# Predictions of a model fitted to DFT for real and hypothetical materials (not calculations)

Zn2Sn2P3N (C2), at 300 K | ML-r2SCAN | phonon frequency below which 90% of the heat is carried 96 cm⁻¹
Ag4Al3Si3O12Br (P-43n), at 300 K | ML-r2SCAN | phonon frequency below which 90% of the heat is carried 230 cm⁻¹
CsH2PO4 (#43), 300 K | ML-r2SCAN | phonon frequency below which 90% of the heat is carried 221 cm⁻¹
CaSrTa4N8 (#162), 300 K | ML-r2SCAN | phonon frequency below which 90% of the heat is carried 216 cm⁻¹
Ni10S8I3BrO24 (#2), 300 K | ML-r2SCAN+U | phonon frequency below which 90% of the heat is carried 124 cm⁻¹
Ga2InSe4Cl (C2/m), at 300 K | ML-r2SCAN+rVV10 | phonon frequency below which 90% of the heat is carried 92 cm⁻¹
CrFe2MoO6 (#146), 300 K | ML-r2SCAN+U | phonon frequency below which 90% of the heat is carried 172 cm⁻¹
Zn2Hf2As3P (#5), 300 K | ML-r2SCAN | phonon frequency below which 90% of the heat is carried 89 cm⁻¹
YFeMoO6 (#163), 300 K | ML-r2SCAN+U | phonon frequency below which 90% of the heat is carried 190 cm⁻¹
Sr2Y2SiO7 (#4), 300 K | ML-r2SCAN | phonon frequency below which 90% of the heat is carried 263 cm⁻¹
Ga2S3 (#141), 300 K | ML-r2SCAN | phonon frequency below which 90% of the heat is carried 102 cm⁻¹
Li2B2SeS3 (#5), 300 K | ML-r2SCAN | phonon frequency below which 90% of the heat is carried 167 cm⁻¹
SrSc14Ta2Se7O18 (#19), 300 K | ML-r2SCAN | phonon frequency below which 90% of the heat is carried 258 cm⁻¹
HoNbO4 (#13), 300 K | ML-r2SCAN | phonon frequency below which 90% of the heat is carried 307 cm⁻¹
Ba2PbSi3O10 (#4), 300 K | ML-r2SCAN | phonon frequency below which 90% of the heat is carried 252 cm⁻¹
NiMnF4 (#14), 300 K | ML-r2SCAN+U | phonon frequency below which 90% of the heat is carried 210 cm⁻¹
La3CoInS7 (#173), 300 K | ML-r2SCAN | phonon frequency below which 90% of the heat is carried 88 cm⁻¹
Ca3MgIrO6 (#167), 300 K | ML-r2SCAN | phonon frequency below which 90% of the heat is carried 212 cm⁻¹
CaCe2CuS6 (#36), 300 K | ML-r2SCAN | phonon frequency below which 90% of the heat is carried 103 cm⁻¹
SrV(AcO3)2 (#2), 300 K | ML-r2SCAN+U | phonon frequency below which 90% of the heat is carried 253 cm⁻¹
Li3Y(BO3)2 (#14), 300 K | ML-r2SCAN | phonon frequency below which 90% of the heat is carried 162 cm⁻¹
TeS2 (#5), 300 K | ML-r2SCAN+rVV10 | phonon frequency below which 90% of the heat is carried 105 cm⁻¹
Sc4Ti3O12 (#1), 300 K | ML-r2SCAN | phonon frequency below which 90% of the heat is carried 254 cm⁻¹
Ra2OTe (#122), 300 K | ML-r2SCAN | phonon frequency below which 90% of the heat is carried 93 cm⁻¹
Ra2UPuO6 (#225), 300 K | ML-r2SCAN+U | phonon frequency below which 90% of the heat is carried 249 cm⁻¹
Nd2O2(CN2) (#164), 300 K | ML-r2SCAN | phonon frequency below which 90% of the heat is carried 163 cm⁻¹
HfF4 (P21/c), at 300 K | ML-r2SCAN | phonon frequency below which 90% of the heat is carried 171 cm⁻¹
Sr2Li2ZrSe5 (#12), 300 K | ML-r2SCAN | phonon frequency below which 90% of the heat is carried 131 cm⁻¹
RbZn(HCrO3)2Br (#13), 300 K | ML-r2SCAN | phonon frequency below which 90% of the heat is carried 255 cm⁻¹
CuHf2InSe4 (I-42m), at 300 K | ML-r2SCAN | phonon frequency below which 90% of the heat is carried 135 cm⁻¹
Cs6PtSe4 (#186), 300 K | ML-r2SCAN+rVV10 | phonon frequency below which 90% of the heat is carried 48.6 cm⁻¹
BaYAgO3 (#11), 300 K | ML-r2SCAN | phonon frequency below which 90% of the heat is carried 179 cm⁻¹